Estimates for ideal, clean interfaces

C15 ZrW2(110) with a tetragonal NbAs(103) overlayer
functional: surrogate r2SCAN+rVV10
work of separation: 3.71 J/m²

Pm-3m ZrRu(100) on R-3m BaTiF6(11-20)
functional: surrogate r2SCAN+rVV10
remark: this method failed a lab check: work of separation
work of separation: 1.61 J/m²